Surrogate-model predictions for materials that may not exist (not calculations)

ML-r2SCAN meta-GGA run on Ti3PtAg4 [P4/mmm, #123] finished: K_0 = 129 GPa
ML-r2SCAN+rVV10 with HSE06 band edges run on tetragonal BaAl2Te4(100) contacted by cubic LaNi2(111) (remark: this method failed a lab check) finished: Schottky barrier to the conduction band = 0.26 eV
ML-r2SCAN meta-GGA run on crystalline Ti3ScN4 on amorphous Al2O3 (remark: a learned potential made the glass; this method failed a lab check) finished: effective work function (EWF) = 3.36 eV
ML-r2SCAN meta-GGA run on Ca2Gd12AlIn [Cmmm, #65] finished: unscreened plasma frequency = 1.63 eV
ML-r2SCAN meta-GGA run on NaAgSn2 [P212121] finished: Tr(κ_L)/3 of the isotopically pure material at 300 K (BTE, r2SCAN functional) = 0.63 W/(m·K)
ML-r2SCAN meta-GGA run on Sb solute in hcp Co at 650 K finished: Gibbs energy of GB segregation = -0.59 eV
ML-r2SCAN with hybrid band edges run on amorphous ScO1.09As0.27–GaN interface (remark: a learned potential made the glass; this method failed a lab check) finished: conduction-band offset ΔE_c (barrier for electrons) = 1.18 eV
ML-r2SCAN meta-GGA run on Pb4ZnSb12 [Im-3, #204], (100) face finished: surface formation energy = 0.31 J m⁻²
ML-r2SCAN meta-GGA run on Pr2Ti3O9 [Pnma] finished: Tr(κ_L)/3 of the isotopically pure material at 300 K (BTE, r2SCAN functional) = 2.62 W/(m·K)
ML-r2SCAN meta-GGA run on PaSc3Ru3 [R3m, #160] finished: unscreened plasma frequency = 2.47 eV
ML-r2SCAN meta-GGA run on amorphous Fe84Ca16 (at.%) (remark: a learned potential made the glass; the modulus is about 15% above a fully relaxed glass's) finished: Young modulus = 83 GPa
ML-r2SCAN meta-GGA run on In on InGaP2(001) finished: interface energy per unit area = 0.34 J m⁻²
ML-r2SCAN meta-GGA run on MoMn2C2 [Cmcm, #63], (111) face finished: surface formation energy = 1.88 J m⁻²
ML-HSE06 hybrid DFT run on Cd2ZnTe2Se [Cmc2_1, #36], Li_{Zn} defect (remark: further charges may be stable) finished: (-/0) level relative to the valence band maximum = 0.04 eV
ML-r2SCAN, quasi-harmonic to first order run on YGa3S6 [P-31c] finished: average linear CTE at 300 K (r2SCAN) = 11.3 ×10⁻⁶ K⁻¹
ML-r2SCAN meta-GGA run on C dissolved in Ni at 600 K finished: Gibbs energy of GB segregation = -0.81 eV